Estimated by a model fitted to DFT

| formula | method | remark | work of separation W_sep [J/m^2] |
|---|---|---|---|
| Pd(111) deposited on ilmenite-structured MgTiO3(10−14) | surrogate r²SCAN+rVV10 | this method failed a lab check: a work of adhesion's change between two substrates | 1.2 |
| δ-TaNi3(001)/bcc Cr(110) interface | surrogate r²SCAN+rVV10 | - | 4.4 |